Neural-network predictions (not first-principles results)

ML-r²SCAN+rVV10 predicts that Cs3LaY2Se6 (space group #12) has an estimated SOC-corrected band gap of 2.18 eV.
ML-r²SCAN+rVV10 gives K8PaO6 (space group #148) a volume of 26.7 Å³/atom.
ML-r²SCAN+rVV10 predicts that PdSn3SbP (space group #11) has a B/G of 2.69.
ML-r2SCAN predicts that Sr6TcAg4Sn8Ru3 (space group #99) has a spectral width of the indefinite-permittivity range of 0.000 eV.
ML-r2SCAN gives Nb2VGa2 (space group #73) a transverse sound velocity of 3.51 km/s.
ML-r2SCAN gives Au6CoAs2 (space group #189) an average sound velocity of 1.31 km/s.
ML-r²SCAN+rVV10 predicts that Ba2YScTe5 (space group Cmc21) (at 300 K) has a frequency at which the normalised accumulated lattice thermal conductivity reaches 50% of 32.1 1/cm.
ML-r²SCAN shifted to the HSE06 gap gives CuMg2NiO4 (space group #74) a direct optical absorption onset E_onset at 1 μm⁻¹ of 3.02 eV.
ML-r2SCAN predicts that Mg3Au2Ag (space group #65) has a reflectance at 450 nm of 85.8 %.
ML-r²SCAN+rVV10 and r²SCAN gives Ca2CdAs2 (space group #36) a highest polar longitudinal optical phonon frequency of 254 1/cm.
ML-r2SCAN predicts that In6Ga4Ag2Pt5Au3 (space group #1) has an interband part of Im ε(ω) at a photon energy of 2 eV of 18.2.
ML-r2SCAN predicts that WNi2Co (space group #99) has a formation energy with SOC of 0.07 eV/atom.
ML-r²SCAN shifted to the HSE06 gap predicts that Sr2CeZnSe5 (space group #36) has a photovoltaic efficiency limit of a 0.5 μm film from direct optical transitions of 21.8 %.
ML-r2SCAN predicts that BaAuCuAl5 (space group Imm2) has a reflectance at 550 nm of 61.1 %.
ML-r2SCAN gives Sr2PtNi3Ge4 (space group #115) a 11 component of the elastic stiffness tensor in Voigt notation of 167 GPa.
ML-r²SCAN+U+rVV10 predicts that Zr2Mn2CrFeO14 (space group #4) has a volume magnetization μ0M of 0.009 T.
ML-r2SCAN gives YRhGaSi2 (space group I-4m2) an interband part of Im ε(ω) at a photon energy of 1.25 eV of 28.7.
ML-r2SCAN predicts that NbZrPd6 (space group #123) has a root-mean-square Fermi velocity of 2.84 ×10⁵ m/s.
ML-r²SCAN+rVV10 shifted to the HSE06 gap gives GeS (space group #87) a refractive index nc at 589 nm of 3.38.
ML-r²SCAN+U gives SrMnWO6 (space group #2) a spacing between the uppermost valence band and the next one of like spin of 0.043 eV.
ML-r²SCAN+rVV10 shifted to the HSE06 gap gives FrKCr2Te4 (space group #2) a refractive index nc at 589 nm of 2.82.
ML-r²SCAN+rVV10 and HSE06 gives K8Mn7ZnAsP7 (space group #5) a sub-gap reflectivity R of 0.195.
ML-r2SCAN predicts that Mg2Fe8As (space group #123) has a N(EF) of 0.617 per eV per atom.
ML-r2SCAN gives EuCo2C2 (space group #139) a zero-point energy correction of 64.7 meV atom⁻¹.